README: all listed values are machine-learned estimates of what the stated method would give and should not be cited as calculations or measurements. Some random noise has been added.

The ML-predicted r2SCAN value of the relaxed interfacial work of separation for Cu(001) on litharge-type SnO(001) with 7.0e14 atoms/cm² of O trapped beneath the film (remark: not checked against measurements) is 1.2 J/m².
Entry for Au(001) bonded to LiYF4(112) (scheelite structure) with B at a dose of 1.1e15 cm^-2 in between (remark: this method failed a lab check: a work of adhesion's change between two substrates): ML-predicted r2SCAN+rVV10 work of adhesion (energy per area to part the interface into relaxed surfaces, leaving the impurity where the energy is lower) = 0.4 J/m2.
For the interfacial work of separation of NaCl(001) (rock salt structure) covered first with an amount of H equivalent to 0.56 ML and then with Au(001) (remark: not checked against measurements), ML-predicted r2SCAN yields 0.04 J/m².
The ML-predicted r2SCAN functional places the relaxed film-substrate work of separation for Sn(100) in contact with ZrO2(210) (polar orthorhombic hafnia structure) across an interface containing 1/3 ML of N (remark: not checked against measurements) at 0.9 J/m2.
If ML-predicted r2SCAN+rVV10 is used for A-type sesquioxide-type La2O3(0001) covered first with O at 0.47 monolayer coverage and then with Mo(110) (remark: this method failed a lab check: a work of adhesion's change between two substrates), the resulting relaxed interfacial work of separation is 1.93 J/m².
The ML-predicted r2SCAN+rVV10 data give the relaxed separation work for Cu(111) in contact with β-YF3-type YF3(010) across an interface containing 13.6 atoms/nm² of B (remark: this method failed a lab check: a work of adhesion's change between two substrates) as 0.6 J/m2.
In this work, the relaxed work of separation (cost per unit area of detaching the film, with the impurity on the more favourable face) for AgMg(110) bonded to MoB(112) (α-MoB structure) with 3.2 atoms of N per square nanometre in between (remark: not checked against measurements) at the ML-predicted r2SCAN level is about 1.91 J/m².
The separation energy per unit area (after relaxation, impurity kept on the side that minimizes the energy) obtained with ML-predicted r2SCAN for cubic perovskite-type KTaO3(110) covered first with an amount of F equivalent to 0.64 ML and then with Rh(111) (remark: not checked against measurements) is 1.1 J/m2.
We report the ML-predicted r2SCAN+rVV10 relaxed separation work for Zn(0001) on B-ended W2B(001) (CuAl2 structure) with 9.7e14 atoms/cm² of C where the two meet (remark: this method has passed no lab check, and failed one on pairs that react) as about 1.4 J/m2.
For the interfacial work of separation of a layer of Pb(111) on a substrate of B-ended TaB2(0001) (aluminium diboride structure) with 10.8 atoms of C per square nanometre sandwiched between them (remark: this method has passed no lab check, and failed one on pairs that react), ML-predicted r2SCAN+rVV10 yields 0.6 J/m2.
Method: ML-predicted r2SCAN; property: relaxed adhesion energy (work per area to split the interface, minimized over which surface keeps the impurity); structure: the CuAu(101)/Ti-ended aluminium diboride-type TiB2(0001) interface after the addition of an amount of S equivalent to 0.38 ML (remark: not checked against measurements); value: about 0.4 J/m2.
At the ML-predicted r2SCAN+rVV10 level, the work of adhesion (energy per area to part the interface into relaxed surfaces, leaving the impurity where the energy is lower) for Ag(111) on LaAlO3(10-14) (rhombohedral perovskite structure) with 1/3 ML of Cr where the two meet (remark: this method failed a lab check: a work of adhesion's change between two substrates) is about 1.1 J/m².
Estimated interfacial work of separation (both surfaces relaxed, impurity retained by the one that binds it more strongly) for the Mg(0001)/CrB-type YSi(010) boundary decorated with 1.2e15 Cl atoms per square centimetre (remark: this method has passed no lab check, and failed one on pairs that react) (ML-predicted r2SCAN+rVV10): 1.1 J/m2.
The ML-predicted r2SCAN+rVV10 work of adhesion (energy per area to part the interface into relaxed surfaces, leaving the impurity where the energy is lower) for Si-ended La2SiO5(010) (X1 oxyorthosilicate structure) coated with K(110), with Ti at an areal density of 2.4 nm^-2 at the boundary (remark: this method failed a lab check: a work of adhesion's change between two substrates) is about 0.33 J/m².
The ML-predicted r2SCAN+rVV10 data give the impurity-modified work of separation for Ba(110) on bixbyite-type Sc2O3(110) with B at a coverage of 1.62 ML between them (remark: this method failed a lab check: a work of adhesion's change between two substrates) as 0.95 J/m2.
For reference, the ML-predicted r2SCAN work of adhesion (energy per area to part the interface into relaxed surfaces, leaving the impurity where the energy is lower) for the Li(110)/Mo2C(111) (ζ-Fe2N structure) junction incorporating 1/4 ML of Ti (remark: not checked against measurements) is 2.17 J/m2.
Q: What is the ML-predicted r2SCAN work of adhesion (energy per area to part the interface into relaxed surfaces, leaving the impurity where the energy is lower) for Pb(111) on La2SiO5(100) (X1 oxyorthosilicate structure) with a sheet density of 4.8e14 O atoms per cm² between them (remark: not checked against measurements)? A: 0.77 J/m².
